# Learned estimates of DFT results for known or invented materials

1. Sr2GaNbO6 [Fm-3m], Ga and Nb on each other's sites, charge: 0: ML-r2SCAN meta-GGA antisite pair formation energy (nearby sites) 0.82 eV
2. NaLaFeSO6 [P21], La and Na on each other's sites, charge: 0: ML-r2SCAN+U antisite pair formation energy (nearby sites) 0.91 eV
3. In3Sc5O12 [Ia-3d], single Sc ↔ In site swap, charge: 0: ML-r2SCAN meta-GGA antisite pair formation energy (nearby sites) 0.34 eV
4. Zr3Bi [P42/n], Bi and Zr on each other's sites, charge: 0: ML-r2SCAN meta-GGA antisite pair formation energy (nearby sites) 2.21 eV
5. La2MnLiAs2O2 [P-4m2], single Li ↔ Mn site swap, charge: 0: ML-r2SCAN meta-GGA antisite pair formation energy (nearby sites) 0.11 eV
6. Hg2Mg2CuS5 [I-4m2], single Mg ↔ Cu site swap, charge: 0: ML-r2SCAN+rVV10 antisite pair formation energy (nearby sites) -0.10 eV
7. ordered Cs0.5Rb0.5Au [R-3m], single Cs ↔ Au site swap, charge: 0: ML-r2SCAN meta-GGA antisite pair formation energy (nearby sites) 1.98 eV
8. BaLaMg5Si9 [R-3], single Mg ↔ Si site swap, charge: 0: ML-r2SCAN meta-GGA antisite pair formation energy (nearby sites) 1.13 eV
9. Ba4Al6O12Te [I-43m], single Al ↔ Ba site swap, charge: 0: ML-r2SCAN meta-GGA antisite pair formation energy (nearby sites) 5.88 eV
10. Pd5InAl2 [Cmmm], Pd and Al on each other's sites, charge: 0: ML-r2SCAN meta-GGA antisite pair formation energy (nearby sites) 1.37 eV
11. K2Fe(PO4)2 [P-3], single Fe ↔ K site swap, charge: 0: ML-r2SCAN+U antisite pair formation energy (nearby sites) 3.44 eV
12. CaSc6Bi3 [P4mm], Ca and Sc on each other's sites, charge: 0: ML-r2SCAN meta-GGA antisite pair formation energy (nearby sites) 0.27 eV